Surrogate-model predictions

## ZrSi2-type HfGe$_{2}$ (001)/rhombohedral Sb (0001) interface
ML-estimated r²SCAN+rVV10 results
work of separation: 0.71 J/m^2

## I4/mmm TiGa3(101) on I4/mmm Ca4As2O(001)
ML-estimated r²SCAN+rVV10 results
remark: this method failed a lab check: work of separation
work of separation: 1.22 J/m^2

## cubic Ti$_{2}$C (100)/orthorhombic ZrGe$_{2}$ (010) interface
ML-estimated r²SCAN+rVV10 results
work of separation: 2.9 J/m^2

## α-Ga (111)/orthorhombic YSi (010) interface
ML-estimated r²SCAN+rVV10 results
work of separation: 2.08 J/m^2

## orthorhombic MgSiN$_{2}$ (010)/rhombohedral InBO$_{3}$ (10$\bar{1}$1) interface
ML-estimated r²SCAN+rVV10 results
work of separation: 1.76 J/m^2

## fcc Pt (111)/orthorhombic SiS$_{2}$ (010) interface
ML-estimated r²SCAN+rVV10 results
remark: this method failed a lab check: work of separation
work of separation: 0.72 J/m^2

## cubic FeCo (110)/C15 NdMg$_{2}$ (110) interface
ML-estimated r²SCAN+rVV10 results
work of separation: 2.91 J/m^2

## monoclinic Ir$_{4}$Si$_{5}$ (100)/orthorhombic HfGeTe$_{4}$ (010) interface
ML-estimated r²SCAN+rVV10 results
remark: this method failed a lab check: work of separation
work of separation: 0.57 J/m^2

## B2 TbMg (110)/cubic ZnS (110) interface
ML-estimated r²SCAN+rVV10 results
remark: this method failed a lab check: work of separation
work of separation: 1.93 J/m^2

## P-3m1 Ta2C(0001) on Cmcm CaTi2O4(001)
ML-estimated r²SCAN+rVV10 results
work of separation: 2.64 J/m^2

## marcasite-type NiSb$_{2}$ (101)/CsCl-type NdCd (111) interface
ML-estimated r²SCAN+rVV10 results
work of separation: 2.21 J/m^2

## hexagonal MoSe$_{2}$ (0001)/tetragonal CuInSe$_{2}$ (101) interface
ML-estimated r²SCAN+rVV10 results
work of separation: 0.23 J/m^2

## tetragonal Pt$_{3}$Ge (101)/rhombohedral Bi$_{2}$GeTe$_{4}$ (0001) interface
ML-estimated r²SCAN+rVV10 results
remark: this method failed a lab check: work of separation
work of separation: 1.07 J/m^2

## fcc Ni (111)/trigonal Li$_{2}$ZrF$_{6}$ (10$\bar{1}$1) interface
ML-estimated r²SCAN+rVV10 results
remark: this method failed a lab check: work of separation
work of separation: 0.37 J/m^2

## P42/mnm RuO2(100) on P63/mmc GaSe(0001)
ML-estimated r²SCAN+rVV10 results
remark: this method failed a lab check: work of separation
work of separation: 0.36 J/m^2

## tetragonal CoGa$_{3}$ (001)/monoclinic Co$_{2}$Al$_{9}$ (001) interface
ML-estimated r²SCAN+rVV10 results
work of separation: 3.28 J/m^2

## olivine-type BeAl$_{2}$O$_{4}$ (100)/tetragonal Si$_{3}$Ge (210) [diamond structure (310)] interface
ML-estimated r²SCAN+rVV10 results
work of separation: 1.89 J/m^2

## rhombohedral KPrS$_{2}$ (0001)/orthorhombic BaCu$_{2}$Se$_{2}$ (100) interface
ML-estimated r²SCAN+rVV10 results
work of separation: 0.69 J/m^2

## cubic ZrB$_{12}$ (100)/bcc Na (100) interface
ML-estimated r²SCAN+rVV10 results
work of separation: 1.5 J/m^2

## orthorhombic ScSi (001)/hexagonal Mg (10$\bar{1}$1) interface
ML-estimated r²SCAN+rVV10 results
work of separation: 1.43 J/m^2

## I4/mmm WSi2(110) on P63/mmc MnSb(10-11)
ML-estimated r²SCAN+rVV10 results
work of separation: 2.52 J/m^2

## F-43m AlAs(110) on F-43m InP(100)
ML-estimated r²SCAN+rVV10 results
work of separation: 1.19 J/m^2

## cubic KCl (100)/cubic NaBr (100) interface
ML-estimated r²SCAN+rVV10 results
work of separation: 0.18 J/m^2

## tetragonal Nb$_{3}$B$_{2}$ (100)/zircon-type HfSiO$_{4}$ (100) interface
ML-estimated r²SCAN+rVV10 results
remark: this method failed a lab check: work of separation
work of separation: 2.02 J/m^2

## hexagonal Ti$_{3}$Se$_{4}$ (11$\bar{2}$0)/AlB2-type YbSi$_{2}$ (11$\bar{2}$0) interface
ML-estimated r²SCAN+rVV10 results
work of separation: 0.63 J/m^2

## orthorhombic Au$_{2}$O$_{3}$ (110)/cubic KBr (110) interface
ML-estimated r²SCAN+rVV10 results
work of separation: 0.96 J/m^2

## P4/mmm Sr2Nb5O9(001) on Pm-3m HfIr3(100)
ML-estimated r²SCAN+rVV10 results
work of separation: 2.32 J/m^2

## cubic LaS (100)/rock-salt ThSe (100) interface
ML-estimated r²SCAN+rVV10 results
work of separation: 1.51 J/m^2

## WC-type MoP (0001)/cubic YSe (100) interface
ML-estimated r²SCAN+rVV10 results
work of separation: 2.63 J/m^2

## hexagonal PdTe (10$\bar{1}$0)/rhombohedral PtTe (0001) interface
ML-estimated r²SCAN+rVV10 results
work of separation: 0.49 J/m^2

## antifluorite K$_{2}$S (111)/cubic K$_{2}$Se (111) interface
ML-estimated r²SCAN+rVV10 results
work of separation: 0.53 J/m^2

## hexagonal Hf (0001)/tetragonal SnO$_{2}$ (101) interface
ML-estimated r²SCAN+rVV10 results
remark: this method failed a lab check: work of separation
work of separation: 6.3 J/m^2